Q: What does ML-DFT (r2SCAN) give for U2PtC2 (103) (space group I4/mmm)?
A: The work function is 3.10 eV.